Neural-network predictions (not simulated directly):

According to ML-r2SCAN+U and HSE06, rhombohedral TiV<sub>2</sub>OsO<sub>6</sub> (R3) has a birefringence of 0.096. According to ML-HSE06, triclinic Nb<sub>4</sub>BO<sub>12</sub> (P1) has a birefringence of 0.193. At the ML-HSE06, on the structure from r2SCAN, of the electrons alone, at long wavelengths level, rhombohedral RaCa<sub>3</sub>Mn<sub>4</sub>O<sub>12</sub> (R-3m) shows a birefringence of 0.189. At the ML-HSE06 level, VF4 (Cmcm) shows a birefringence of 0.090.